Properties predicted by machine learning for real and hypothetical materials (not calculations):

[ML-HSE] Cr₂PBO₆ in P1̄, no. 2: estimated band gap = 3.5 eV
[ML-HSE] ZnMn₂GeO₆ in R3, no. 146: estimated band gap = 1.8 eV
[ML-HSE] LiBaPO4 in P-1: estimated band gap = 6.9 eV
[ML-HSE] Sm₃ScO₆ in R3̄, no. 148 (remark: 4f levels left out): estimated band gap = 5.9 eV
[ML-HSE] Pr6Ti2O6S7 in P21/m (remark: 4f levels left out): estimated band gap = 2.3 eV
[ML-HSE06+D3] CaSrCuCdO₂SeF in P4/nmm, no. 129: estimated band gap = 1.9 eV
[ML-HSE] BaCaAuBi in F4̄3m, no. 216: estimated band gap = 0.6 eV
[ML-GW (G0W0@HSE06)] AuSeRe in Cmce, no. 64: estimated band gap = 0.9 eV
[ML-HSE] CaZr(SeO₄)F₄ in I4̄, no. 82: estimated band gap = 6.3 eV
[ML-HSE] NaTaWN4 in P21/m: estimated band gap = 2.4 eV
[ML-HSE] Mg3Zn6B2P2S9 in P2: estimated band gap = 3.1 eV
[ML-DD-r²SCANH with spin-orbit coupling] FrCdThPSe₂ in Pc, no. 7: estimated band gap = 2.6 eV